Estimates, from a fitted model

Columns: ML-estimated polycrystalline bulk modulus [GPa]; ML-estimated characteristic Debye temperature [K]
Cu3Co2O6: 170 415
Pd0.85Pt0.15H: 160 285
PAsRh: 170 488
SrMoWO6: 100 359
Na3Ti13Cr6O28: 160 590
Ce2Hg: 38 136
YSe6: 24 168
ScClO: 43 358
C4Se3Cl4: 10 159
Ti2ZnFeO6: 170 531
P4mm YPt3B0.95O0.05: 180 279
Sc0.07Zr0.5F3.93: 13 233
Zn0.8Fe0.2S: 71 327
DyCoBi: 80 220
Eu5Bi2.2Zn0.8: 30 157
Mg0.2042Cd0.0108Fe0.762O: 150 512
Sr2Fe0.71Mo1.29O6: 150 445
ZrPtSn: 140 321
Er2Ti2Se7: 60 230
TiGeO4: 220 675
LiCs0.06Ag2.94Rh2O6: 110 260
AsCoMo: 190 383
HfVSe: 100 320
LiZnAsO4: 65 385
HfP4O10: 35 343
YRh2In2: 120 226
PdWSc: 170 300
Zr1.9Ti0.1Rh0.86: 120 193
Mn0.405Zn0.61Fe1.94Sn0.045O4: 170 517
LaBiS3: 60 241
PbS0.18W0.82O4: 59 215
Ta2C3: 310 617